Properties predicted by machine learning for known or invented materials:

Calculations on Sc3O2Cl10 (P-1) with ML-r2SCAN+rVV10 yield an effective mass of holes of 8 m_0.